HfPdCu6 (#123) / ML-r2SCAN / permittivity at 633 nm (ε1) -0.1
Y3MgAg (#63) / ML-r2SCAN / permittivity at 633 nm (ε1) -1.7
Ca2Rh5ZnB2 (#127) / ML-r2SCAN / permittivity at 633 nm (ε1) 0.0
La3Sc2Ag3 (#71) / ML-r2SCAN / permittivity at 633 nm (ε1) -5.3
MnAl2VFe2Ir2 (#216) / ML-r2SCAN / permittivity at 633 nm (ε1) 9.7
Ca2NiZn3Sn4 (Cmme) / ML-r2SCAN / permittivity at 633 nm (ε1) 0.4
PdCu2Ru4 (#139) / ML-r2SCAN / permittivity at 633 nm (ε1) -21.5
La2Pt3InGa4 (#115) / ML-r2SCAN / permittivity at 633 nm (ε1) -3.0
Mg3GaAgRh5 (Cm) / ML-r2SCAN / permittivity at 633 nm (ε1) -4.4
ZrWMnFe (#216) / ML-r2SCAN / permittivity at 633 nm (ε1) 2.2
Nb2Mn (#139) / ML-r2SCAN / permittivity at 633 nm (ε1) 4.8
BaAu6S (R-3m) / ML-r2SCAN / permittivity at 633 nm (ε1) 3.3
Sc3ZrPt2 (#26) / ML-r2SCAN / permittivity at 633 nm (ε1) 1.2
Mg2Pt3Al5 (Cmc21) / ML-r2SCAN / permittivity at 633 nm (ε1) -10.4
Ca4MgZn3 (#166) / ML-r2SCAN / permittivity at 633 nm (ε1) -2.9
Al2Ga3Mg (#63) / ML-r2SCAN / permittivity at 633 nm (ε1) -45.7
AgCu3Se2 (#12) / ML-r2SCAN / permittivity at 633 nm (ε1) 11.5
Cu4NiPt3 (#139) / ML-r2SCAN / permittivity at 633 nm (ε1) -11.5
Sc3Ag3Au2La (#189) / ML-r2SCAN / permittivity at 633 nm (ε1) -5.2
CaLa3Ga4 (Pmm2) / ML-r2SCAN / permittivity at 633 nm (ε1) 1.3
Zr2Sc2Zn8As3Au8 (#44) / ML-r2SCAN / permittivity at 633 nm (ε1) 3.6
Ta12Pb3As (#47) / ML-r2SCAN / permittivity at 633 nm (ε1) 5.3
Sc2GeAgO (#123) / ML-r2SCAN / permittivity at 633 nm (ε1) 5.0
MnNi5Bi (#48) / ML-r2SCAN / permittivity at 633 nm (ε1) -7.3